## amorphous Si71Ge21Fe8 oxide
ML-r2SCAN+rVV10 results
remark: a learned potential made the glass
formation energy per atom: -2.66 eV/atom

## Ho₅Fe₂Te₂ in Cmcm, No. 63, (010) slab
ML-r2SCAN meta-GGA results
work function Φ: 3.59 eV

## Ca₀.₅Pb₀.₅SnO₃/PbTiO₃ interface, pseudomorphic on SrTiO₃(001)
an ML model of a dielectric-dependent hybrid + spin-orbit coupling results
remark: this method failed a lab check
valence band discontinuity ΔE_v (positive if higher in Ca₀.₅Pb₀.₅SnO₃): -0.30 eV

## 4H-SiC (0001) with a FeB₄ overlayer
ML-r2SCAN with HSE06 band edges results
remark: this method failed a lab check
n-type Schottky barrier height: 0.71 eV

## CaCu₂O₄ in Pmna, No. 53
ML-DD-r2SCANH with spin-orbit coupling results
estimated electronic band gap: 2.67 eV

## Ba₂Sr₆MnTi₇O₂₄ in Cmm2, No. 35, neutral vacancy on the O sublattice, O-rich
ML-r2SCAN+U results
formation energy E_f: 2.43 eV

## CuNbO₃(CO₂) in P1, No. 1, O self-interstitial, in the growth that favours it most
ML-r2SCAN with HSE06 band edges results
remark: further charges may be stable
defect formation enthalpy with the Fermi energy at midgap: 0.96 eV

## amorphous 95SiO₂–5PbO (mol%)
ML-r2SCAN with HSE06's shift results
remark: a learned potential made the glass; this method failed a lab check
estimated Tauc gap energy E_T: 6.17 eV

## BiAlO3/Ba0.5Pb0.5TiO3 on SrTiO3(001)
an ML model of a dielectric-dependent hybrid + spin-orbit coupling results
remark: this method failed a lab check
valence band discontinuity ΔE_v (positive if higher in BiAlO₃): -0.38 eV

## amorphous S₂₈Ge₅₅Se₁₇
ML-r2SCAN+rVV10 results
remark: a learned potential made the glass
ρ: 4.22 g cm⁻³

## Li₅Ca₂La₅Lu₅Bi₃O₃₀ in C2/m, No. 12
ML-r2SCAN meta-GGA results
heat of formation: -2.69 eV/atom

## Ca2MnO4 in I4/mmm
ML-HSE06 hybrid DFT results
optical dielectric constant: 4.95

## In₀.₃₁₂₅Ga₀.₆₈₇₅P₀.₂₅Sb₀.₇₅/In₀.₅Al₀.₅As₀.₇₅P₀.₂₅ interface, pseudomorphic on InP(001)
ML-HSE06 + spin-orbit coupling results
remark: this method failed a lab check
conduction band discontinuity ΔE_c (positive if higher in In₀.₅Al₀.₅As₀.₇₅P₀.₂₅): 0.01 eV

## NbAs₃S₇ in C2/m, No. 12, (110) slab
ML-DFT-LDA results
ionization potential (IP): 5.52 eV

## GaN in F-43m, N on Ga's site
ML-r2SCAN with HSE06 band edges results
remark: further charges may be stable
acceptor level (0/−1) above E_v: 2.33 eV

## Mg2MnNi2Ge6Rh in I-4m2, neutral Ge vacancy, Ge-rich
ML-r2SCAN meta-GGA results
formation energy E_f: 0.73 eV